Surrogate-model predictions

ML-estimated HSE06 predicts that gallium on the tin site next to hafnium replacing a tin atom in rutile SnO2 (space group P42/mnm) has a binding energy with pair and constituents neutral of 0.26 eV.
ML-predicted HSE06 predicts that a complex of the aluminum vacancy and a vacancy on the aluminum site in wurtzite AlN has a complex binding energy with E_F at mid-gap of -0.26 eV.
ML-estimated HSE06 predicts that the first-neighbour pair formed by S occupying one O site and one Sn atom in place of a host Ga atom in crystalline InGaZnO4, with Ga and Zn ordered in rows has a fixed-charge binding energy (q = +1) of -0.01 eV.
estimated HSE06 predicts that the Ca_Si-Sr_Si pair in β-Si3N4 (remark: shallow levels aren't counted) has a thermodynamic -3/-4 level above the valence band of 3.45 eV.
surrogate HSE06 gives the -2 state of Nb on the Zn site paired with a Zn vacancy in ZnTe (zinc-blende) a hopping barrier for long-range diffusion of 1.57 eV.
ML-HSE06 predicts that the C_O-Cr_i complex in beta-Ga2O3 (space group C2/m) (remark: shallow levels aren't counted) has a transition level for +4/+2 relative to the VBM of 1.68 eV.
ML-estimated HSE06 predicts that a complex of Ni in place of one C atom and an O interstitial in 4H-SiC has a pair binding energy (Ni_C(-1) + O_i(0) → Ni_C–O_i(-1)) of 1.39 eV.
surrogate HSE06 gives scandium replacing a zinc atom next to a hydrogen atom at an interstitial site in zincite (ZnO) a neutral complex dissociation energy of -0.38 eV.
ML-predicted HSE06 gives an interstitial K atom paired with a single Sc atom replacing Hf at nearest-neighbour distance in monoclinic HfO2 (space group P21/c) a charge-conserving binding energy for Sc_Hf(0) + K_i(+1) → Sc_Hf–K_i(+1) of 0.36 eV.
ML-estimated HSE06 gives Zn on Y's site next to interstitial O in cubic Y2O3 (space group Ia-3) a binding energy (attraction positive) for Zn_Y(-1) + O_i(0) → Zn_Y–O_i(-1) of 0.52 eV.
ML-estimated HSE06 predicts that a Ti atom occupying an Al site beside a Ta atom occupying an Al site in α-Al2O3 (remark: shallow levels aren't counted) has a ε(+2/+1) referenced to the valence band edge of 4.23 eV.
ML-HSE06 gives the N_O-Ni_i complex in rutile GeO2 a complex binding energy for total charge +1 of 1.23 eV.
ML-predicted HSE06 predicts that substitutional Te on the Se sublattice paired with a Cu atom at an interstitial site in bulk 2H-WSe2 (remark: shallow levels aren't counted) has a thermodynamic charge transition level (+1/0) from the valence band of 1.35 eV.
ML-estimated HSE06 predicts that a copper interstitial beside interstitial beryllium in diamond cubic Si (space group Fd-3m) (remark: shallow levels aren't counted) has a transition level above valence band (+1/0) of 0.99 eV.
estimated HSE06 gives the Zn_Hf substitutional defect as a nearest neighbour of substitutional Mn on the Zr site in HfZrO4 (space group Pc) (an ordered alloy) (remark: shallow levels aren't counted) a CBM-referenced depth of ε(0/-1) of 4.45 eV.
ML-r2SCAN predicts that vacancy-mediated I_Ni (V_Ni partner) in NiSi (space group Pnma) (orthorhombic) has a migration energy of 2.46 eV.